Surrogate-model predictions

At the ML-predicted HSE06 level, a complex of Li in place of one Si atom and Ru on the Si site in 4H-SiC (P63mc) shows a binding energy (positive if they attract) (Li_Si(-3) + Ru_Si(0) → Li_Si–Ru_Si(-3)) of 0.56 eV.